Calculated results with some random noise added

compound & symmetry & system & theory & remark & result \\
\hline
4H-SiC & P6$_{3}$mc, no. 186 & complex formed by the Si vacancy and vanadium substituting for Si & approximate HSE06 & vanadium_Si–v_Si(-4) may not be converged; vanadium_Si–v_Si can rearrange into a lower defect; v_Si can rearrange into a lower defect & association energy (energy cost of separating the pair) for $\mathrm{vanadium_{Si}}^{-}$ + $\mathrm{V_{Si}}^{3-}$ -> ($\mathrm{vanadium_{Si}}$-$\mathrm{V_{Si}}$)$^{4-}$ 0.16 eV \\
β-Ga2O3 & - & Cl_O-Ti_Ga pair & approximate HSE06 & - & +2/+1 level, VBM-referenced 3.05 eV \\
β-Si3N4 & - & complex of B replacing a Si atom and Si on the N site & approximate HSE06 & B_Si–Si_N can rearrange into a lower defect & E(+2/+1) − E_VBM 1.67 eV \\
c-BN & - & H interstitial beside C on the B site & approximate HSE06 & - & binding energy for E_F pinned at the conduction band's bottom 2.26 eV \\
monoclinic ZrO2 & - & nearest-neighbor pair of a missing O atom and N at an O site & approximate HSE06 & the host may rearrange around N_O–v_O(+7); N_O–v_O(+7) may not be converged; N_O–v_O(+6) may not be converged & +7/+6 ionization level above the VBM 0.63 eV \\
monoclinic HfO2 & P21/c & complex of a Si_Hf substitution and a Cu atom at an interstitial site & approximate HSE06 & - & 0/-1 level below the conduction band minimum 0.85 eV \\
zinc-blende GaP & - & interstitial Hf in the +4 charge state & approximate r2SCAN & - & migration barrier (in all three dimensions) 2.31 eV \\
molybdenite (MoS2) & P63/mmc & vacancy on the Mo sublattice paired with the P-on-S substitution at nearest-neighbour distance & approximate HSE06 & P_S–v_Mo(+1) can rearrange into a lower defect; P_S–v_Mo(0) can rearrange into a lower defect; P_S–v_Mo can rearrange into a lower defect; at or just beyond a band edge in HSE06 & +1/0 level relative to the VBM 0.46 eV \\
tetragonal germanium dioxide (GeO$_2$) & No. 136 & vanadium diffusing interstitially, rutile, +3 charge state, unpaired electrons: 2 & approximate r²SCAN & - & energy barrier for migration along [0 0 1] 0.41 eV \\
HfZrO4 & Pc & nearest-neighbour pair of W at a site normally held by Hf and F at a site normally held by O, an ordered alloy & approximate HSE06 & some electrons of F_O–W_Hf(-2) may be the host's own; some electrons of F_O–W_Hf(-5) may be the host's own; F_O–W_Hf(-5) may not be converged & transition level above valence band (-2/-5) 5.09 eV \\
α-Al2O3 & - & Y on Al's site next to a vacancy of O & approximate HSE06 & - & transition level above valence band (-1/-2) 7.69 eV \\
GaSb & - & Pt(i)^0, zinc-blende & approximate r2SCAN & - & migration barrier (in all three dimensions) 0.63 eV \\